At the ML-r²SCAN level, Va_Mn⁰ in Mn2RuRh [P4/mmm, #123] (Mn-rich growth conditions) shows a defect formation enthalpy ΔH_f of 2.79 eV.
According to ML-r2SCAN+rVV10 with HSE06 band edges, the Ca2Sn(100)/MnSe(100) interface has a valence band offset (Ca2Sn relative to MnSe) of 1.35 eV.
At the ML-r²SCAN level, the Ge(110)–HfMo2 interface shows an interface energy E_int of 0.41 J/m2.
At the ML-r²SCAN level, the Ga2AsP(001)–VAu2 interface shows an interface energy E_int of 0.78 J/m2.
At the ML-r²SCAN level, Bi2PtGa2 [P4/mbm, #127] shows a free-carrier plasma frequency of 5.11 eV.
At the ML-r2SCAN with HSE06's shift level, amorphous 35La2O3-35Ta2O5-30Nb2O5 (mol%) (remark: a learned potential made the glass; this method failed a lab check) shows an estimated E_Tauc of 4.63 eV.
At the ML-HSE06 level, YSb3Te6 [P21/m] shows an estimated bandgap energy of 0.67 eV.
At the ML-r2SCAN+rVV10 level, a (011) slab of LaV3O6 [P2_12_12_1, #19] shows an ionization potential of 3.50 eV.